Estimated by a model fitted to DFT

At the ML-predicted r2SCAN+rVV10 level, I4/mmm TiAl3(001) on Fm-3m ScB12(100) shows a work of separation of 4.5 J/m².
At the ML-predicted r2SCAN+rVV10 level, Pnma CaZrO3(010) on Fd-3m Mg2GeO4(110) shows a work of separation of 1.38 J/m².
At the ML-predicted r2SCAN+rVV10 level, a film of silver(111) on Al-terminated Ta2AlC(0001) (remark: this method has passed no lab check, and failed one on pairs that react) shows a work of separation of 2.61 J/m².
According to ML-predicted r2SCAN+rVV10, the Pu2C3-type yttrium sesquicarbide (100)/cubic yttrium phosphide (100) interface has a work of separation of 1.38 J/m².